Learned estimates of DFT results for possibly hypothetical materials (not simulated directly)

Task: estimate the ML-r2SCAN meta-GGA result for a dilute Sr solute in In (I4/mmm).
Answer: heat of solution from its element -1.43 eV

Task: estimate the ML-r2SCAN+U result for NdLuSc₂O₆ (Ibca).
Answer: shear modulus 69 GPa